Machine-learning estimates, not calculations

Q: What does surrogate r2SCAN give for Cu interstitial migration in HfO2 (P21/c, no. 14) (monoclinic, singly negative)?
A: The migration barrier is 1.86 eV.

Q: What does ML-HSE06 give for Ta on Ga's site next to Zr on Ga's site in wurtzite GaN (P63mc) (remark: shallow levels aren't counted)?
A: The (2+/1+) double donor level above the valence band is 2.37 eV.

Q: What does estimated HSE06 give for B on Al's site next to interstitial H in α-Al2O3 (R-3c)?
A: The binding energy E_b (energy released on pairing) for neutral defects is 1.06 eV.

Q: What does ML-predicted HSE06 give for Cd on Si's site next to Nb on Si's site in alpha-quartz SiO2 (P3221)?
A: The binding energy E_b (energy released on pairing) for Cd_Si^2- + Nb_Si^1- -> (Cd_Si-Nb_Si)^3- is -1.14 eV.

Task: estimate the surrogate HSE06 result for a Cr–F defect pair (Cr_i–F_O) in baddeleyite (ZrO2) (remark: shallow levels aren't counted).
Answer: (0/1−) acceptor level above the valence band 4.92 eV

Task: estimate the surrogate HSE06 result for an Y–Nb defect pair (Y_Ga–Nb_Ga) in GaAs.
Answer: binding energy E_b (energy released on pairing) for neutral defects 0.1 eV

Task: estimate the ML-predicted HSE06 result for a N–Cl defect pair (N_i–Cl_O) in ZnO.
Answer: binding energy E_b (energy released on pairing) for E_F = E_v + E_g/2 0.05 eV

Q: What does estimated HSE06 give for a defect pair of a vanadium interstitial defect and a Cr interstitial defect in rutile GeO2 (P42/mnm, no. 136)?
A: The binding energy E_b (energy released on pairing) for Cr_i^0 + vanadium_i^0 -> (Cr_i-vanadium_i)^0 is 1.59 eV.

Q: What does ML-estimated HSE06 give for Br on O's site next to F on O's site in HfZrO4 (Pc) (an ordered alloy) (remark: shallow levels aren't counted)?
A: The (2+/0) transition level above the valence band is 4.81 eV.

Task: estimate the ML-HSE06 result for an In–Hf defect pair (In_W–Hf_W) in 2H-WS2 (remark: shallow levels aren't counted).
Answer: (1−/2−) double acceptor level above the valence band 0.49 eV

Task: estimate the ML-predicted HSE06 result for a defect pair of a vanadium interstitial defect and a Zr dopant on a Zn site in sphalerite (ZnS).
Answer: binding energy E_b (energy released on pairing) for neutral defects 0.32 eV

Task: estimate the ML-HSE06 result for a H–Be defect pair (H_i–Be_i) in cubic diamond (C).
Answer: binding energy E_b (energy released on pairing) for neutral defects 2.39 eV

Task: estimate the estimated HSE06 result for diffusion of Zn-site Ta via Zn vacancies in ZnSe (doubly negative).
Answer: migration barrier 1.74 eV

Task: estimate the ML-HSE06 result for a Li–P defect pair (Li_i–P_Si) in Si.
Answer: binding energy E_b (energy released on pairing) for E_F = E_v + E_g/2 -0.55 eV

Task: estimate the ML-r2SCAN result for P migration by the interstitial mechanism in WSe2 (P63/mmc) (bulk 2H, charge +1).
Answer: migration barrier 1.13 eV

Q: What does surrogate HSE06 give for a N–Ga defect pair (N_B–Ga_B) in h-BN (remark: shallow levels aren't counted)?
A: The (2+/1+) double donor level above the valence band is 0.35 eV.

Q: What does ML-estimated HSE06 give for a Li–As defect pair (Li_Mg–As_O) in MgO?
A: The binding energy E_b (energy released on pairing) for As_O^0 + Li_Mg^1- -> (As_O-Li_Mg)^1- is 0.47 eV.

Q: What does surrogate HSE06 give for Ge on Si's site next to Na on Si's site in beta-Si3N4 (P63/m)?
A: The binding energy E_b (energy released on pairing) for Ge_Si^0 + Na_Si^0 -> (Ge_Si-Na_Si)^0 is 0.21 eV.

Q: What does surrogate r2SCAN give for Mn interstitial migration in BAs (F-43m, no. 216) (zinc-blende, singly positive)?
A: The migration barrier is 1.89 eV.

Q: What does surrogate r2SCAN give for O interstitial migration in AlAs (doubly negative)?
A: The migration barrier is 2.13 eV.

Q: What does ML-estimated HSE06 give for a Na–Cu defect pair (Na_In–Cu_In) in InP?
A: The binding energy E_b (energy released on pairing) for Cu_In^0 + Na_In^0 -> (Cu_In-Na_In)^0 is 0.79 eV.

Q: What does surrogate HSE06 give for a defect pair of the Si vacancy and a vanadium dopant on a Si site in 3C-SiC (F-43m, no. 216) (remark: shallow levels aren't counted)?
A: The (1+/0) donor level above the valence band is 0.38 eV.

Task: estimate the ML-predicted HSE06 result for a N–C defect pair (N_i–C_i) in Ge.
Answer: binding energy E_b (energy released on pairing) for C_i^0 + N_i^1+ -> (C_i-N_i)^1+ 2.38 eV

Task: estimate the ML-predicted HSE06 result for P on Al's site next to Zr on Al's site in wurtzite AlN (P63mc) (remark: shallow levels aren't counted).
Answer: (2−/3−) triple acceptor level above the valence band 5.29 eV

Q: What does ML-HSE06 give for a F–Fe defect pair (F_i–Fe_Ga) in monoclinic Ga2O3?
A: The binding energy E_b (energy released on pairing) for Fermi level at the host's own trapped hole's level is -0.03 eV.

Task: estimate the ML-r2SCAN result for Cd interstitial migration in La2O3 (P-3m1, no. 164) (hexagonal, doubly positive).
Answer: migration barrier 0.68 eV

Q: What does estimated HSE06 give for a P–Al defect pair (P_O–Al_Ce) in cubic CeO2?
A: The binding energy E_b (energy released on pairing) for neutral defects is 3.02 eV.

Q: What does ML-predicted HSE06 give for a Na–C defect pair (Na_i–C_O) in wurtzite BeO (P63mc, no. 186)?
A: The binding energy E_b (energy released on pairing) for C_O^1- + Na_i^1+ -> (C_O-Na_i)^0 is 1.51 eV.

Task: estimate the estimated HSE06 result for a N–Te defect pair (N_i–Te_O) in InGaZnO4 (P2/m, no. 10) (ordered arrangement of the alloy atoms) (remark: shallow levels aren't counted).
Answer: (1+/0) donor level above the valence band 1.98 eV

Q: What does ML-HSE06 give for an O–Ga defect pair (O_Ge–Ga_Ge) in zincblende Si0.5Ge0.5 (ordered arrangement of the alloy atoms)?
A: The binding energy E_b (energy released on pairing) for Ga_Ge^1- + O_Ge^2+ -> (Ga_Ge-O_Ge)^1+ is 0.77 eV.

Q: What does surrogate HSE06 give for Mo interstitial migration in LaAlO3 (R-3c, no. 167) (rhombohedral, net charge 0)?
A: The migration barrier is 1.93 eV.

Q: What does estimated HSE06 give for a Sr–Mn defect pair (Sr_Sc–Mn_Sc) in bixbyite Sc2O3?
A: The binding energy E_b (energy released on pairing) for Mn_Sc^1- + Sr_Sc^1- -> (Mn_Sc-Sr_Sc)^2- is -0.08 eV.